ML estimates for known or invented materials (not simulated directly).

Calculations on the Ge–As antisite pair in GeSiAs (R-3m, rhombohedral) (charge: 0) with ML-DFT-r2SCAN yield an energy cost of swapping two nearby atoms of 0.6 eV.